ML estimates for known or invented materials (not calculations).

crystal	method	unrelaxed work of adhesion [J m⁻²]
1L-α-In$_2$Se$_3$ (octahedral In down) contacted by Au (110)	ML-r²SCAN+rVV10	0.87